Surrogate-model predictions

Task: estimate the ML-predicted r2SCAN+rVV10 result for I4/mcm Cr5B3(101) on I41/amd TiO2(112) (remark: this method failed a lab check: work of separation).
Answer: work of interfacial separation 2.36 J/m^2

Q: What does ML-predicted r2SCAN+rVV10 give for Pnma HfSi(210)/Im-3m Mo(100)?
A: The work of interfacial separation is 3.93 J/m^2.

Task: estimate the ML-predicted r2SCAN+rVV10 result for P4/mmm BaNb4O6(001) on Pnma ZrPtGe(001).
Answer: work of interfacial separation 1.49 J/m^2

Task: estimate the ML-predicted r2SCAN+rVV10 result for Pnma Pt2Ge3(100)/Pa-3 PtAs2(110) (remark: this method failed a lab check: work of separation).
Answer: work of interfacial separation 2.25 J/m^2

Q: What does ML-predicted r2SCAN+rVV10 give for Pnma Ir2Si(010)/P63/mmc Er(0001)?
A: The work of interfacial separation is 4.51 J/m^2.

Q: What does ML-predicted r2SCAN+rVV10 give for Pd(111) on top of ZrO2-terminated BaZrO3(001) (remark: this method failed a lab check: a work of adhesion's change between two substrates)?
A: The work of separation (WoS) is 1.39 J/m^2.

Task: estimate the ML-predicted r2SCAN+rVV10 result for I4/mcm Ta5Ge3(110)/I41/amd TiO2(101) (remark: this method failed a lab check: work of separation).
Answer: work of interfacial separation 2.33 J/m^2

Q: What does ML-predicted r2SCAN+rVV10 give for P6/mmm AlB2(10-11)/Pm-3m LuMg(110)?
A: The work of interfacial separation is 2.74 J/m^2.